Within ML-r2SCAN+rVV10 with HSE06 band edges, a rhombohedral nickel subsulfide (10-11) contact to trirutile magnesium bismuthate (100) (remark: this method failed a lab check) is found to have an n-type Schottky barrier height of -0.8 eV.
Within ML-r2SCAN+rVV10, cuprite cuprous oxide (110)/cubic cadmium telluride (110) (remark: this method failed a lab check) is found to have an ideal work of separation (W_sep) of 1.0 J/m2.
Mo2N on 4H-SiC(000-1) was studied in ML-r2SCAN, where its γ_int equals 1.1 J/m2.
Within ML-DD-RSH-CAM, a Co atom occupying a Zn lattice site in ordered ZnSnAs0.5P1.5 (C2) (remark: further charges may be stable) is found to have an acceptor ionization energy (0/−1) of 1.2 eV.
CrF2 (chromium fluoride) (P21/c) was studied in ML-r2SCAN+U, where its effective mass of electrons equals 2.7 m₀.
Fe2GeTe2S (P-1) was studied in ML-HSE06 + spin-orbit coupling, where its effective mass of electrons equals 1.5 m₀.
a two-layer TiP slab was studied in ML-r2SCAN+rVV10 (remark: this method failed a lab check), where its work of adhesion (Wad) equals 0.42 J/m2.
Within ML-r2SCAN, the (112) surface of Pt3AgGa2 (P4/mmm) is found to have a workfunction of 4.9 eV.
A Zn atom occupying a Ti lattice site in ordered Zr0.5Ti0.5O2 (P2/c) was studied in ML-HSE06 (remark: further charges may be stable), where its (+1/0) CTL above the VBM equals 0.6 eV.
Within ML-r2SCAN, melt-quenched amorphous silicon strontium oxide (Si0.63Sr0.37O1.63) (remark: a learned potential made the glass) is found to have a predicted electronic gap counting tail states of 4.3 eV.
Within ML-r2SCAN, Ce2Os3Si (cerium osmium silicide) (R-3m) is found to have a ΔEf of -0.4 eV atom⁻¹.
melt-quenched amorphous silicon aluminum yttrium oxide (Si0.66Al0.23Y0.11O1.83) was studied in ML-r2SCAN (remark: a learned potential made the glass), where its predicted electronic gap counting tail states equals 4.7 eV.
CaZr0.75Sn0.25O3/K0.5Ag0.5NbO3 on KTaO3(001) was studied in an ML model of a dielectric-dependent hybrid + spin-orbit coupling (remark: this method failed a lab check), where its electron barrier from CaZr0.75Sn0.25O3 into K0.5Ag0.5NbO3 equals -2.9 eV.
The (010) facet of Sr2Ag2S3 (strontium silver sulfide) (Fmmm) was studied in ML-r2SCAN+rVV10, where its ionisation energy equals 4.7 eV.
Interstitial O in SbAsO3 (P21/c) was studied in ML-r2SCAN+rVV10 with HSE06 band edges (remark: further charges may be stable), where its (+1/0) CTL above the VBM equals 0.6 eV.
Within ML-r2SCAN+rVV10, the sinoite-type disilicon dinitride oxide (010)–potassium(110) interface (remark: this method failed a lab check) is found to have a separation work of 1.2 J/m2.
Within ML-r2SCAN+rVV10, the (201) facet of Hf3Sn5C (hafnium tin carbide) (C2) is found to have a workfunction of 4.2 eV.
CsHgBr3 (P3121) was studied in ML-r2SCAN+rVV10 (remark: without LO-TO splitting), where its maximum zone-center phonon frequency (no LO-TO splitting) equals 202 cm^-1.
an Y5Nb2Co2Si7N(110) slab (Pm) was studied in ML-BEEF-vdW, on RPBE's structures, where its ΔE_ads of N* (DFT, BEEF-vdW) equals -1.4 eV.
Within ML-HSE06, MnIn6CuBr2Cl12 (C2/m) is found to have a predicted band gap Eg of 1.0 eV.
trigonal magnesium iodide (0001)/cubic strontium sulfide (100) was studied in ML-r2SCAN+rVV10 with HSE06 band edges, where its hole barrier from MgI2 into SrS equals -1.6 eV.
The (112) facet of V-Co-Pt compound V2Co3Pt3 (Pmmm) was studied in ML-r2SCAN, where its workfunction equals 5.0 eV.
Within ML-HSE06, Cs2Yb2F5 (cesium ytterbium fluoride) (P4/mmm) is found to have a predicted band gap Eg of 0.4 eV.
the interface between niobium-tin and Ga2AsSb(110) was studied in ML-r2SCAN with HSE06 band edges (remark: this method failed a lab check), where its n-type Schottky barrier height equals 0.1 eV.